Machine-learning estimates, not calculations

Bi$_{12}$GeO$_{20}$(100) on top of BaSe$_3$(001)
functional: surrogate r2SCAN+rVV10
work of interfacial separation: 0.46 J/m^2

Co$_2$FeAl(111) on top of BaBiO$_3$(001)
functional: surrogate r2SCAN+rVV10
remark: this method failed a lab check: work of separation
work of interfacial separation: 2.17 J/m^2

DyH$_2$(111) on top of LuNbO$_4$(110)
functional: surrogate r2SCAN+rVV10
remark: this method failed a lab check: work of separation
work of interfacial separation: 1.18 J/m^2

Zr$_5$Al$_3$C(10$\bar{1}$0) on top of HfGe$_2$(010)
functional: surrogate r2SCAN+rVV10
work of interfacial separation: 3.14 J/m^2

LaH$_2$(111) on top of monoclinic Al$_2$O$_3$(100)
functional: surrogate r2SCAN+rVV10
remark: this method failed a lab check: work of separation
work of interfacial separation: 0.55 J/m^2

CoAl(110) deposited on Ca-ended orthorhombic perovskite-type CaZrO$_3$(010)
functional: surrogate r2SCAN+rVV10
remark: this method failed a lab check: a work of adhesion's change between two substrates
work of separation (WoS): 1.01 J/m^2

Y(0001) on KMgF3(110) (cubic perovskite structure)
functional: surrogate r2SCAN+rVV10
remark: this method failed a lab check: a work of adhesion's change between two substrates
work of separation (WoS): 0.9 J/m^2

Gd$_2$BiO$_2$(001) on top of ZrRu(111)
functional: surrogate r2SCAN+rVV10
work of interfacial separation: 3.32 J/m^2

BaMoO$_3$(100) on top of Co$_2$MnAl(100)
functional: surrogate r2SCAN+rVV10
work of interfacial separation: 4.08 J/m^2

MoB(001) on top of V$_5$Si$_3$(100)
functional: surrogate r2SCAN+rVV10
work of interfacial separation: 4.57 J/m^2

BP(110) on top of Y$_2$SiO$_5$(20$\bar{1}$)
functional: surrogate r2SCAN+rVV10
work of interfacial separation: 1.45 J/m^2

BaSnO$_3$(100) on top of ZnAs(001)
functional: surrogate r2SCAN+rVV10
work of interfacial separation: 1.2 J/m^2

Cmce Ga(111) on P4/mmm Sr2Nb5O9(001)
functional: surrogate r2SCAN+rVV10
work of interfacial separation: 1.08 J/m^2

LaS(100) on top of hexagonal BN(0001)
functional: surrogate r2SCAN+rVV10
remark: this method failed a lab check: work of separation
work of interfacial separation: 0.42 J/m^2

I41md NbAs(001) on R-3m RbErS2(0001)
functional: surrogate r2SCAN+rVV10
remark: this method failed a lab check: work of separation
work of interfacial separation: 0.3 J/m^2

Ag(111) on top of HfTe$_5$(010)
functional: surrogate r2SCAN+rVV10
work of interfacial separation: 0.7 J/m^2

Bi$_2$MgO$_6$(100) on top of CaSe(100)
functional: surrogate r2SCAN+rVV10
work of interfacial separation: 1.35 J/m^2

VH$_2$(111) on top of Nb$_5$Ge$_3$(101)
functional: surrogate r2SCAN+rVV10
work of interfacial separation: 2.78 J/m^2

Fe$_2$B(211) on top of Bi(01$\bar{1}$2)
functional: surrogate r2SCAN+rVV10
work of interfacial separation: 2.01 J/m^2

CaMg$_2$Sb$_2$(10$\bar{1}$1) on top of SnO(001)
functional: surrogate r2SCAN+rVV10
work of interfacial separation: 0.32 J/m^2

TiAlN$_2$(001) [rock salt (100)] on top of Ba$_2$In$_2$O$_5$(100)
functional: surrogate r2SCAN+rVV10
remark: this method failed a lab check: work of separation
work of interfacial separation: 2.57 J/m^2

Pm-3n Mo3Si(100) on Fm-3m NaCl(100)
functional: surrogate r2SCAN+rVV10
remark: this method failed a lab check: work of separation
work of interfacial separation: 0.62 J/m^2

Mg(0001) deposited on anti-CdI2-type Nb$_2$C(01$\bar{1}$1)
functional: surrogate r2SCAN+rVV10
remark: this method has passed no lab check, and failed one on pairs that react
work of separation (WoS): 2.51 J/m^2

P-3m1 Ta2C(0001) on Fm-3m Cu(100)
functional: surrogate r2SCAN+rVV10
work of interfacial separation: 4.42 J/m^2

CoGa(110) on top of HfB$_2$(10$\bar{1}$1)
functional: surrogate r2SCAN+rVV10
work of interfacial separation: 3.35 J/m^2

LuRh$_2$(100) on top of NiAs(10$\bar{1}$0)
functional: surrogate r2SCAN+rVV10
work of interfacial separation: 3.58 J/m^2

P-62m Pd2Si(11-21) on Pm-3m TiRu(110)
functional: surrogate r2SCAN+rVV10
work of interfacial separation: 3.93 J/m^2

Pm-3m UO3(110) on Pnma Sb2Se3(101)
functional: surrogate r2SCAN+rVV10
work of interfacial separation: 0.35 J/m^2

MgPd(100) on top of NbAs$_2$(20$\bar{1}$)
functional: surrogate r2SCAN+rVV10
work of interfacial separation: 2.45 J/m^2

LaSn$_3$(110) on top of BaSe(100)
functional: surrogate r2SCAN+rVV10
remark: this method failed a lab check: work of separation
work of interfacial separation: 0.67 J/m^2

Pm-3m Cu3Au(110) on R-3 ZnSnF6(01-12)
functional: surrogate r2SCAN+rVV10
remark: this method failed a lab check: work of separation
work of interfacial separation: 0.62 J/m^2

Nb$_2$O$_5$(100) on top of LiTa$_3$O$_8$(110)
functional: surrogate r2SCAN+rVV10
work of interfacial separation: 0.35 J/m^2